Machine-learning estimates, not calculations

HfO2 in Pca21, Ag on Hf's site next to Ag on Hf's site; surrogate hybrid DFT (HSE06); pairing energy for Fermi energy at mid-gap (positive = bound): -1.08 eV
C in Fd-3m, Mn migration by the interstitial mechanism, diamond-cubic, charge +2; surrogate hybrid DFT (HSE06); migration barrier: 1.93 eV
BN in F-43m, Cl on N's site next to a vacancy of N; ML-predicted hybrid DFT (HSE06) (remark: shallow levels aren't counted); triple donor level (3+/2+) above Ev: 2.45 eV
wurtzite GaN in P63mc, C on Ga's site next to interstitial C; ML-hybrid DFT (HSE06) (remark: shallow levels aren't counted); acceptor level (0/−) above Ev: 3.17 eV
GaAs in F-43m, Fe migration by the interstitial mechanism, zinc-blende, charge +3; ML-estimated DFT (r2SCAN); migration barrier: 0.83 eV
MgO in Fm-3m, Al on Mg's site next to Se on O's site; surrogate hybrid DFT (HSE06) (remark: shallow levels aren't counted); double donor level (2+/+) above Ev: 0.56 eV
sinoite (disilicon dinitride oxide), Ga_O–Hf_Si center; ML-predicted hybrid DFT (HSE06); pairing energy for neutral pair from neutral constituents (positive = bound): 0.85 eV
cadmium telluride (CdTe), Ta_Cd–Co_i center; estimated hybrid DFT (HSE06) (remark: shallow levels aren't counted); double donor level (2+/+) above Ev: 1.49 eV
silicon (Si), W_Si–Fe_i center; ML-hybrid DFT (HSE06); pairing energy for Fermi energy at the conduction band edge (positive = bound): 0.56 eV
zircon-type hafnium silicate, La_Hf–Cl_i center; surrogate hybrid DFT (HSE06); pairing energy for La_Hf^0 + Cl_i^2+ ⇌ (La_Hf–Cl_i)^2+ (positive = bound): 0.87 eV
indium phosphide (InP), phosphorus-vacancy-assisted migration of phosphorus-site tellurium, charge state +2; estimated hybrid DFT (HSE06); migration barrier: 2.68 eV
monoclinic zirconia, Cl_i–Ni_i center; surrogate hybrid DFT (HSE06); pairing energy for Fermi level at the host's own trapped hole's level (positive = bound): -0.52 eV
alpha-quartz silica in P3221, no. 154, Fe_Si–Re_Si center; estimated hybrid DFT (HSE06) (remark: shallow levels aren't counted); double donor level (2+/+) above Ev: 1.63 eV
hexagonal lanthanum oxide in P-3m1, no. 164, As_O–N_O center; ML-estimated hybrid DFT (HSE06) (remark: shallow levels aren't counted); transition level (4+/2+) above Ev: 2.15 eV
β-gallium oxide in C2/m, no. 12, Sn_Ga–Na_i center; ML-hybrid DFT (HSE06); pairing energy for Sn_Ga^+ + Na_i^+ + 2 e⁻ ⇌ (Sn_Ga–Na_i)^0 (positive = bound): -0.27 eV
ZrSiO4 in I41/amd, As on O's site next to Se on O's site; estimated hybrid DFT (HSE06); pairing energy for Fermi energy at mid-gap (positive = bound): 0.44 eV
SnO2 in P42/mnm, Sr migration by the interstitial mechanism, rutile, charge +2; ML-estimated hybrid DFT (HSE06); migration barrier: 0.55 eV
4H-silicon carbide, Bi_Si–Y_C center; surrogate hybrid DFT (HSE06) (remark: shallow levels aren't counted); transition level (0/2−) above Ev: 2.84 eV
nickel (Ni), nickel-vacancy-assisted migration of nickel-site lutetium; surrogate DFT (r2SCAN); migration barrier: 1.44 eV
germanium dioxide (GeO2) in P42/mnm, no. 136, C_i diffusion, rutile, charge state 0; surrogate hybrid DFT (HSE06); migration barrier: 1.65 eV
calcium fluoride (CaF2) in Fm-3m, no. 225, N_i diffusion, fluorite-type, charge state -3; ML-hybrid DFT (HSE06); migration barrier: 1.42 eV
cobalt (Co) in P63/mmc, no. 194, cobalt-vacancy-assisted migration of cobalt-site arsenic, hcp; surrogate DFT (r2SCAN); migration barrier: 0.79 eV
yttrium fluoride (YF3) in Pnma, no. 62, Bi_i diffusion, orthorhombic, charge state +5; ML-estimated hybrid DFT (HSE06); migration barrier: 2.37 eV
YAG (Y3Al5O12) in Ia-3d, no. 230, Pd_i diffusion, garnet, charge state 0; ML-estimated hybrid DFT (HSE06); migration barrier: 0.59 eV